Estimates, from a fitted model

# ML-estimated thermal conductivity κ [W m⁻¹ K⁻¹]; ML-estimated Debye temperature Θ_D [K]; ML-estimated bulk modulus [gigapascals]
MgGeAs$_2$ (magnesium germanium diarsenide): 8 296 63
Na(NiSe)$_2$: 4.8 226 47.5
Lu$_3$LaCa$_4$O$_{10}$: 1.6 420 121
Ag$_2$Si$_4$O$_9$: 2.6 415 80
Cr$_2$SiTe$_4$: 1.3 203 34.6
Ca$_2$TiO$_4$: 3.3 612 139
Ni23Br6: 25 305 106
EuAgS: 1.3 223 57
MgSiPb$_2$Se$_5$: 0.54 177 34.5
Cl$_4$Mo: 3.1 186 17.3
MgAs: 2.3 323 54
SrBr2O6 [C2/c]: 1.6 254 32.6
Ti$_5$Fe$_6$O$_{19}$: 5.9 605 198
Li$_{12}$Cd$_3$Mg$_2$Br$_{22}$: 0.67 190 23.3
Li$_2$Mg$_5$P$_4$O$_{16}$: 3.0 676 96
Nd2Sn(NCl)2: 1.8 248 60
Ba$_{0.7}$Sr$_{0.3}$Cl$_2$: 1.0 215 32.2
RbGaGeO$_4$: 2.9 321 49.1
CsMgAs: 2.3 213 23.1
Cu$_{1.666}$Ag$_{0.294}$S: 0.57 241 77
CuBi$_{0.3}$Sb$_{0.7}$SCl$_2$: 0.64 216 36.4
Na$_5$AlS$_4$: 1.8 316 32.0
MgSe$_2$: 2.9 300 58
Mg$_{0.61}$Zn$_{0.39}$Te [F-43m, #216]: 3.9 203 42.3
KIBr$_4$ [P2$_1$/c, #14]: 0.48 111 10.7
Na$_2$LiSb: 2.3 282 24.2
Br$_2$O$_5$ (bromine(V) oxide): 2.2 222 17.1
Tl$_5$AgS$_8$: 0.50 148 28.4
LaWClO$_4$: 2.1 284 65
TmPtSb: 3.0 259 128
Fe$_{0.96}$Ni$_{8.04}$S$_8$: 9 387 113